## titanium ditelluride/monolayer bismuth oxybromide
ML-r2SCAN+rVV10 results
unrelaxed work of separation W_sep: 0.22 J/m2

## (ZrO2)0.658(La2O3)0.242(HfO2)0.099 glass
ML-r2SCAN with HSE06's shift results
remark: a learned potential made the glass; this method failed a lab check
predicted E_Tauc: 5.22 eV

## CaSr on amorphous HfSiO4
ML-r²SCAN results
remark: a learned potential made the glass; this method failed a lab check
effective workfunction Φ_eff: 3.62 eV

## C13H14O3S (P21, no. 4)
ML-HSE results
predicted E_gap: 4.52 eV

## Al2O6Sr3 (I4/mmm, no. 139)
ML-r2SCANh results
ε(0): 12.0

## film of crystalline ScTiN2 on a-Al2O3
ML-r²SCAN results
remark: a learned potential made the glass; this method failed a lab check
effective workfunction Φ_eff: 3.41 eV

## Cl13Cu6K (P1, no. 1)
ML-r2SCAN+U+rVV10 results
m_h*: 9.7 m0

## Fr2Sr2CaTeAs4 (P-4m2)
ML-r2SCAN+rVV10 results
elastic shear modulus: 12.8 GPa